Values estimated by a neural network for real and hypothetical materials

We ran ML-DFT-r2SCAN on Mg8Cd2OS9 [P3m1, #156] and found that its G is 22.3 GPa.

We ran ML-r2SCAN+rVV10 with HSE06 band edges on Ti8C5(01-12) [R-3m] on a RbDyS2(10-14) [R-3m] substrate (remark: this method failed a lab check; 4f levels left out) and found that its Φ_Bn is 0.48 eV.

We ran ML-DFT-r2SCAN on the La-Ga-Al compound La2Ga6Al [Amm2, #38] and found that its G is 43.6 GPa.

When a Te antisite on the Bi site in Bi2TeSe2 [R3m, #160] is calculated with ML-DD-RSH-CAM (remark: further charges may be stable), the (1+/0) charge transition level above the VBM is 0.83 eV.

When the Zr-Nb-Tl compound ZrNb2Tl [Fm-3m, #225] is calculated with ML-DFT-r2SCAN, the E_f is 0.08 eV atom⁻¹.

When a film of Zr2Ag on CdS(000-1) is calculated with ML-DFT-r2SCAN, the interfacial energy γ is -1.49 J m⁻².

We ran ML-r2SCAN+rVV10 on amorphous Se-Al (5 at.% Al, balance Se) (remark: a learned potential made the glass) and found that its Young's modulus is 12.4 GPa.

When Pb4CdSeS4 [I4/m, #87] is calculated with ML-DFT-r2SCAN, the bulk modulus B_0 is 55 GPa.

When the Al host with P solute at T = 500 K is calculated with ML-DFT-r2SCAN, the grain-boundary segregation free energy ΔG_seg is -0.60 eV.

When Zn migration by the vacancy mechanism in Pt2Zn5 [R-3m] (path: the easiest) is calculated with ML-r2SCAN on a learned potential's paths, the diffusion barrier is 0.44 eV.

We ran ML-DFT-r2SCAN on crystalline Ta3AlC4/a-ZrO2, with 4.5 O/nm² at the interface (remark: a learned potential made the glass; this method failed a lab check) and found that its eWF is 3.76 eV.

When ScAu on AlN(000-1) is calculated with ML-DFT-r2SCAN, the interfacial energy γ is 1.39 J m⁻².

We ran ML-DFT-r2SCAN on La2Y6Zn49Ag5 [R3m] and found that its bulk modulus B_0 is 89 GPa.

We ran ML-r2SCAN+rVV10 on the GaS(0001) [P63/mmc]/CdS(111)A [F-43m] interface (remark: this method failed a lab check) and found that its work of separation (WoS) is 0.33 J m⁻².

When SrCuYSe2S [Cmcm, #63] is calculated with ML-DFT-r2SCAN (remark: without LO-TO splitting), the highest optical phonon frequency at Γ is 275 1/cm.

We ran an ML model of a learned potential on amorphous Si53Al23Sc13Mg11 oxide and found that its mass density is 2.58 g/cc.

We ran ML-DFT-r2SCAN on PtGe2 on Cd2SeTe(001) and found that its interfacial energy γ is 0.73 J m⁻².

We ran ML-r2SCAN+rVV10 on P42/mnm MgTa2O6(100) on P63/mmc WSe2(0001) (remark: this method failed a lab check) and found that its work of separation (WoS) is 0.24 J m⁻².

We ran ML-r2SCAN+U on MgCoRuO6 (magnesium cobalt ruthenium oxide) [P-31c, #163] and found that its bulk modulus B_0 is 142 GPa.

When Cu3ZrO5 (copper zirconium oxide) [P21, #4] is calculated with ML-DFT-r2SCAN, the estimated bandgap is 0.57 eV.

When the Sc-La-Pd compound ScLa2Pd [Cmcm, #63] is calculated with ML-DFT-r2SCAN, the room-temperature resistivity is 137 μΩ·cm.

We ran an ML model of a dielectric-dependent hybrid with spin–orbit coupling on β-AlxIn1−xGaO3 (x = 0.75)/β-AlGaO3, (−201) orientation, at the in-plane lattice constant of β-Al1.5Ga0.5O3 (remark: this method failed a lab check) and found that its conduction band discontinuity ΔE_c (positive if higher in β-AlGaO3) is 0.45 eV.

When Pd3Cu2 [P-3m1] is calculated with ML-DFT-r2SCAN, the plasma energy is 5.87 eV.

When Cr(110) on TiO2-ended BaTiO3(001) (cubic perovskite structure) is calculated with ML-r2SCAN+rVV10 (remark: this method failed a lab check), the interfacial cleavage energy is 2.31 J m⁻².

When Ni as a dilute alloying solute in Au (gold) [Fm-3m, #225] is calculated with ML-DFT-r2SCAN, the solution energy relative to the elemental solute is 0.54 eV.

We ran ML-r2SCAN+rVV10 on the Sb_Ba–Ba_Sb double antisite in Ba2Sr6Sb6As [P-3m1, #164] (charge: 0) and found that its antisite pair formation energy (nearby sites) is 3.71 eV.

When a native In interstitial in CaIn2S4 (calcium indium sulfide) [P4122, #91] is calculated with ML-r2SCAN+rVV10 with HSE06 band edges (remark: further charges may be stable), the (0/1-) charge transition level above the VBM is 2.20 eV.

We ran ML-DFT-r2SCAN on Ho2CuB8O16 [Pbam, #55] and found that its hole effective mass is 18.2 m_0.

When Be7SiN6 [C222] (at 300 K) is calculated with ML-DFT-r2SCAN, the lattice contribution to thermal conductivity in the isotopically pure limit is 44 W/(m·K).

We ran an ML model of a dielectric-dependent hybrid with spin–orbit coupling on BaZrO3/KNbO3, (001) orientation, at the in-plane lattice constant of Y0.5Bi0.5GaO3 (remark: this method failed a lab check) and found that its conduction band discontinuity ΔE_c (positive if higher in KNbO3) is -2.04 eV.

We ran ML-DFT-r2SCAN on Tm6ReO12 [R-3] (remark: 4f levels left out) and found that its estimated bandgap is 0.37 eV.

We ran ML-DFT-r2SCAN on a film of Ti2Pd3 on InAlAs2(110) and found that its interfacial energy γ is 0.42 J m⁻².